Q: What does ML-r2SCAN give for La2Pd6Ge (I4/mcm)?
A: The permittivity at 633 nm (ε1) is 2.2.

Task: estimate the ML-r2SCAN with HSE06 band edges result for Ge vacancy in La10Ti10Sn2Ge3O45 (C2/m) (in the growth that favours it most) (remark: further charges may be stable).
Answer: formation energy with Fermi level at valence band top (charge -1) 6.62 eV